{"compound": "HgWMoSe4 (mercury tungsten molybdenum selenide)", "space_group": "P21/m", "method": "ML-r2SCAN and r2SCAN+rVV10", "ε(0)": 14.0}
{"compound": "Ho3ScO6 (holmium scandium oxide)", "space_group": "C2/m", "method": "ML-r2SCANh", "ε(0)": 15.6}
{"compound": "PRbS2", "space_group": "P21/m", "method": "ML-r2SCAN and r2SCAN+rVV10", "ε(0)": 6.55}
{"compound": "H6Na2O6Zr", "space_group": "P-3", "method": "ML-r2SCAN and r2SCAN+rVV10", "ε(0)": 8.8}